- Ag3Sn3Ge4AsP [P4/mmm]: ML-r2SCAN meta-GGA bulk resistivity times mean free path along the axis where the product is largest 28.7 ×10⁻¹⁶ Ω m²
- Ni6SeSb [P4/mmm]: ML-r2SCAN meta-GGA bulk resistivity times mean free path along the axis where the product is largest 15.2 ×10⁻¹⁶ Ω m²